At the ML-DFT (r2SCAN) level, NbZn3 on GaAs(001) shows an areal energy density of the interface of 0.95 J/m2.
According to ML-r²SCAN+rVV10 with HSE06 band edges, LaAsTe(001) [Pnma] covered by NdGa2(0001) [P6/mmm] (remark: this method failed a lab check; 4f levels left out) has an n-type barrier height of -0.15 eV.
According to an ML model of the study of adsorption in HSE06 (starting from r²SCAN's structures), the LaRuZn (10-10) surface (P-62m, #189) has an E_ads of COOH (HSE06) of -2.27 eV.
According to ML-hybrid DFT (HSE06), YCrLi4O10 (P4/ncc, #130) has an ε_inf of 3.14.
At the ML-DFT (r2SCAN) level, Zr2Ni2AlTe (I-42d) (remark: without LO-TO splitting) shows a highest Γ-point phonon frequency of 327 cm^-1.
At the ML-DFT (r2SCAN) level, a-La2O3-Al2O3 (molar ratio 51:49) (remark: a learned potential made the glass) shows a static relative permittivity εr of 17.3.
According to ML-DFT (r2SCAN), a EuSi2/InP(100) Schottky contact has an areal energy density of the interface of -0.26 J/m2.
According to an ML model of the study of a defect (r²SCAN, against HSE06's band edges), the point defect C_O in Ca4Ta6O19 (I23, #197) (remark: further charges may be stable) has a defect formation energy for a midgap Fermi level, minimized over the allowed atomic chemical potentials of 0.91 eV.